ML estimates for materials that may not exist:

According to ML-HSE06 hybrid DFT, Y15ScO24 in C2, No. 5 has an ion-clamped dielectric constant of 3.57. At the ML-r²SCAN+rVV10 with HSE06 band edges level, InVO4(011) [Cmcm] with a BN(110) [F-43m] overlayer shows a band offset VBM(BN) − VBM(InVO4) of 1.40 eV. According to ML-r2SCAN meta-GGA, La2MgPt4Si3 in P-4m2 has a plasma frequency ωp of 4.02 eV. According to ML-r²SCAN+rVV10 with HSE06 band edges, TiS3 monolayer/W(100) (remark: this method failed a lab check) has a ΦBn of -0.04 eV. According to ML-r2SCAN meta-GGA, YGa2 on Cd2SeTe(001) has an interfacial energy of -0.34 J/m^2. According to ML-r²SCAN+rVV10 with HSE06 band edges, Au(111) on CeO2(110) (fluorite structure) has a ΦBn of 1.52 eV. At the ML-r²SCAN, quasi-harmonic to first order level, CoPd3Si8 in Pm-3m, No. 221 shows a direction-averaged linear expansion coefficient αL(300 K) computed with the r2SCAN functional of 9.7 ppm/°C. At the ML-r²SCAN, from the Fermi surface level, ErSc2Te in Cmcm, No. 63 shows a ⟨ωp⟩ of 2.20 eV. According to ML-DD-RSH-CAM, F on O's site in AsO2 in Pa-3 (remark: further charges may be stable) has a (-/0) thermodynamic transition level above the valence band edge of 3.50 eV. According to ML-DD-r²SCANH with spin-orbit coupling, Zn3Fe2Al4Te12 in I-42m, No. 121 has a predicted band gap of 1.23 eV. At the ML-r²SCAN+rVV10 level, P4H12BN in P-1 shows a predicted band gap of 4.38 eV. According to ML-r²SCAN with HSE06 band edges, the S_F defect in Ba2Y(CO3)2F3 in Pbcn, No. 60 (remark: further charges may be stable) has a (0/+) thermodynamic transition level above the valence band edge of 2.43 eV.